# Output of a DFT surrogate for possibly hypothetical materials

crystalline Ti₃Cd on top of a-Al₂O₃
functional: ML-r2SCAN meta-GGA
remark: a learned potential made the glass
work of separation W_sep without relaxation: 3.23 J m-2

Mo₃Zn on top of a-HfO₂
functional: ML-r2SCAN meta-GGA
remark: a learned potential made the glass
work of separation W_sep without relaxation: 1.83 J m-2

crystalline ScZr on top of a-ZrO₂
functional: ML-r2SCAN meta-GGA
remark: a learned potential made the glass
work of separation W_sep without relaxation: 4.78 J m-2

Al₃La on top of a-Al₂O₃
functional: ML-r2SCAN meta-GGA
remark: a learned potential made the glass
work of separation W_sep without relaxation: 1.75 J m-2

largely disordered MnHf on top of a-Al₂O₃, interfacial oxygen 4.5 nm⁻²
functional: ML-r2SCAN meta-GGA
remark: a learned potential made the glass
work of separation W_sep without relaxation: 3.24 J m-2

Al3Zr on amorphous HfO2 with 4.5 O/nm² between them
functional: ML-r2SCAN meta-GGA
remark: a learned potential made the glass
work of separation W_sep without relaxation: 2.98 J m-2

TiNb on top of a-HfO₂
functional: ML-r2SCAN meta-GGA
remark: a learned potential made the glass
work of separation W_sep without relaxation: 3.73 J m-2

crystalline Cr₃Al on top of a-HfO₂
functional: ML-r2SCAN meta-GGA
remark: a learned potential made the glass
work of separation W_sep without relaxation: 2.73 J m-2